Machine-learning estimates, not calculations

{"formula": "monoclinic HfO2", "case": "Fe(i) carrying total charge 0", "xc": "ML-predicted r2SCAN", "migration enthalpy [eV]": 2.31}
{"formula": "Hf0.5Zr0.5O2 in hafnia's polar orthorhombic form, with Hf and Zr in alternate (001) planes", "case": "Mg_Zr-O_i complex", "xc": "ML-estimated HSE06", "binding energy of the complex formed via Mg_Zr(-1) + O_i(+2) → Mg_Zr–O_i(+1) [eV]": 1.66}
{"formula": "α-Al2O3", "sg": "R-3c", "case": "substitutional Li on the Al site with Hf substituting for Al as its nearest neighbour", "xc": "ML-HSE06", "remark": "shallow levels aren't counted", "+2/+1 thermodynamic level (from VBM) [eV]": 0.26}
{"formula": "wurtzite AlN", "case": "substitutional Sn on the Al site directly beside the Cl_N substitutional defect", "xc": "ML-predicted HSE06", "remark": "shallow levels aren't counted", "transition level for +3/+1 relative to the VBM [eV]": 2.77}